Estimated by a model fitted to DFT

At the ML-estimated r2SCAN+rVV10 level, Rh₂S₃(100) [Pbcn] on top of ZnGa₂O₄(100) [Fd3̄m] shows a work of separation of 1.4 J/m².
At the ML-estimated r2SCAN+rVV10 level, Ba₃GeO(010) [Pnma] on top of ZrO₂(110) [Pca2₁] shows a work of separation of 1.4 J/m².
At the ML-estimated r2SCAN+rVV10 level, Fd-3m Fe3O4(110) on P-62m SrP(10-10) (remark: this method failed a lab check: work of separation) shows a work of separation of 2.2 J/m².
At the ML-estimated r2SCAN+rVV10 level, Fm-3m Rh(111) on C2/c ZnSiO3(100) (remark: this method failed a lab check: work of separation) shows a work of separation of 1.4 J/m².
At the ML-estimated r2SCAN+rVV10 level, Pa-3 PtP2(100) on R-3m SrCN2(01-12) shows a work of separation of 0.7 J/m².
At the ML-estimated r2SCAN+rVV10 level, F-43m NiMnSb(111) on Cmcm NiB(010) shows a work of separation of 3.1 J/m².
According to ML-estimated r2SCAN+rVV10, TaO₂(110) [P4₂/mnm] on top of LiGa(111) [Fd3̄m] has a work of separation of 1.1 J/m².
At the ML-estimated r2SCAN+rVV10 level, Cr(100) [Im3̄m] on top of BaNbO₃(100) [Pm3̄m] shows a work of separation of 3.3 J/m².
According to ML-estimated r2SCAN+rVV10, Mg₂NF(101) [I4₁/amd] on top of Sr₃BiN(100) [Pm3̄m] has a work of separation of 0.8 J/m².
According to ML-estimated r2SCAN+rVV10, SrTl(100) [Pm3̄m] on top of Tl(101̄1) [P6₃/mmc] has a work of separation of 1.1 J/m².
At the ML-estimated r2SCAN+rVV10 level, TbMg(100) [Pm3̄m] on top of YAg(110) [Pm3̄m] shows a work of separation of 2.1 J/m².
According to ML-estimated r2SCAN+rVV10, NbB₂(101̄1) [P6/mmm] on top of SrZnO₂(001) [Pnma] (remark: this method failed a lab check: work of separation) has a work of separation of 1.5 J/m².